Machine-learning estimates, not calculations

Formula & Symmetry & Case & Theory & Migration barrier [eV] \\
\hline
indium phosphide & - & W interstitial migration, q = +6 & ML-predicted r²SCAN & 2.75 \\
cubic tantalum & Im$\bar{3}$m, cubic & I–vacancy pair moving on the Ta sublattice, bcc & ML-estimated r²SCAN & 1.21 \\